Estimates, from a fitted model

Columns: ML-estimated volume per atom [Å³]; ML-estimated Debye temperature [kelvins]; ML-estimated heat conductivity [W/(m K)]; ML-estimated linear expansion coefficient [10⁻⁶/K]; ML-estimated formation enthalpy [eV/atom]
Gd4MnGa6Ge6 = 19.13 274 9 15.7 -0.58
AsW6N3O26 = 14.19 274 2.1 13.4 -1.6
CaZn3Sb4O12 = 12.44 423 1.8 10.8 -1.9
rubidium ytterbium chloride RbYbCl3 = 30.7 196 1.0 25.7 -2.5
trigonal dysprosium erbium aluminum chloride Dy0.4Er0.6Al3Cl12 (P3112, no. 151) = 29.9 175 0.9 24.5 -2.0
TlMoH3CO4 = 12.99 230 1.4 23.2 -1.2
YCu2P2 (I4/mmm) = 15.98 362 18 12.9 -0.8
cadmium magnesium selenide Cd0.5Mg0.5Se = 27.0 211 3.7 4.3 -1.1